ML-HSE06+SOC gives Al0.875Ga0.125P/In0.25Al0.75As on GaAs(001) (remark: this method failed a lab check) a conduction-band offset (In₀.₂₅Al₀.₇₅As minus Al₀.₈₇₅Ga₀.₁₂₅P) of 0.4 eV. ML-r2SCAN predicts that CaCd4O5 in I4/mmm has an effective mass of a hole (m*h) of 1.1 m₀. an ML model of the study of a defect (r2SCAN, against HSE06's band edges) gives Se on Te's site in Ag2Ga2TeS3 in C2 (remark: further charges may be stable) a defect formation energy E_f (EF at midgap, most favorable chemical potentials) of 0.0 eV. ML-r2SCAN+U and HSE06 gives Na₂CaFe₃I₃O₆ in P1 a static k value of 12. ML-r2SCAN+rVV10 with HSE06 band edges predicts that the TiO₂(101) (rutile structure)/Ti(0001) interface has a ΦBn of 0.4 eV. ML-r2SCAN gives La₂Rb₂O₂SeS in P4mm (remark: without LO-TO splitting) a maximum zone-center phonon frequency (no LO-TO splitting) of 434 1/cm. ML-r2SCAN+rVV10 gives 1L PtS₂ in contact with Au(100) an unrelaxed W_sep of 0.9 J/m2. ML-r2SCAN predicts that the Co–Fe antisite pair in Fe₇Co in I4/mmm (charge: 0) has a ΔE for site exchange of a nearby atom pair of -0.1 eV. ML-r2SCAN+rVV10 with HSE06 band edges gives monolayer HfS2 on Zn(0001) (remark: this method failed a lab check) a ΦBn of 0.3 eV. ML-r2SCAN gives an amorphous SiO₂/HfO₂ gate stack with 75% Sc–25% Nb oxide dipole layer (remark: a learned potential made the glass; this method failed a lab check; the HfO2 is largely crystalline) a Vth shift of -0.10 V. ML-r2SCAN+rVV10 gives LiAuGa₂P₄ in I4̄ an isotropic average of the lattice thermal conductivity tensor at room temperature without isotopic disorder (phonon Boltzmann equation, r2SCAN meta-GGA) of 2.7 W/mK. ML-r2SCANh predicts that CaY2RhO6 in P21/c (remark: without LO-TO splitting) has a maximum zone-center phonon frequency (no LO-TO splitting) of 662 1/cm. ML-r2SCAN gives the (123) face of Fe₃Pt in Immm a vacuum work function of 4.8 eV. ML-r2SCAN with HSE06 band edges gives an oxygen-on-fluorine antisite in TiZn₄SiO₇F₂ in P1 (under the most favorable growth conditions for the defect) (remark: further charges may be stable) an E_form (EF at midgap) of 1.0 eV. ML-r2SCAN+rVV10 with HSE06 band edges predicts that the LaAlO₃(112̄0) (rhombohedral perovskite type)/Cd(0001) interface has a ΦBn of 1.2 eV. ML-r2SCAN+rVV10 gives K₃OI(110) (Pm3̄m)/Sm(0001) (P6₃/mmc) (remark: this method failed a lab check) an ideal work of separation of 0.6 J/m2. ML-HSE06+SOC gives Hg0.3125Cd0.6875Se/MgTe on ZnTe(110) (remark: this method failed a lab check) a conduction-band offset (MgTe minus Hg₀.₃₁₂₅Cd₀.₆₈₇₅Se) of 1.7 eV. ML-r2SCAN predicts that a neutral sulfur vacancy in Cu₂ZnSiS₂Se₂ in P1̄ (under sulfur-rich conditions) has an energy of formation of 2.9 eV. ML-BEEF-vdW, on RPBE's structures gives the (013) face of Sc₄ON in Imma a H adsorption energy (BEEF-vdW) of -1.0 eV. ML-r2SCAN predicts that V₂FeOs₃ in Cmmm has a heat of formation of -0.2 eV per atom. ML-HSE06 gives BaV(PO4)2 in C2/m an optical permittivity ε_opt of 3.3. ML-r2SCAN gives the TaC/CdZnTe₂(001) interface an interface energy of 1.3 J/m2. ML-r2SCAN predicts that Zn₁₆Cu₈Ni₃Ir in P4̄m2 has a G of 46 GPa. ML-r2SCAN+rVV10 gives KGeAsTe₃ in P2₁/m (temperature: 300) an isotropic average of the lattice thermal conductivity tensor at room temperature without isotopic disorder (phonon Boltzmann equation, r2SCAN meta-GGA) of 0.7 W/mK. ML-r2SCAN predicts that Nb₂Ge in I4/mmm has a bulk modulus of 181 GPa. ML-r2SCAN gives CaBa₂O₃ in Cmcm a clamped-ion permittivity ε∞ computed with the r2SCAN functional of 3.7. ML-r2SCAN gives Sc₁₇O₂₁N₃ in P1 an electron effective mass m* of 2.0 m₀. ML-HSE06 gives Li₄In₄TeSe₇ in P2₁/m a static k value of 16. ML-r2SCAN gives the (0001) face of W₂GaC in P6₃/mmc a r²SCAN ΔE_ads(N) of -2.0 eV. ML-r2SCAN gives a neutral nitrogen vacancy in LiRu₁₅Th₁₆N₃₂ in I4/m (under nitrogen-rich conditions) an energy of formation of 0.6 eV. ML-r2SCAN predicts that La4Hf18Al15Ag2Au11 in R3m has a free-carrier plasma frequency of 1.7 eV. ML-r2SCAN+rVV10 with HSE06 band edges gives a tellurium-on-gallium antisite in Ga₂GeTe in I4̄2d (remark: further charges may be stable) a transition level ε(+1/0) measured from the VBM of 0.2 eV.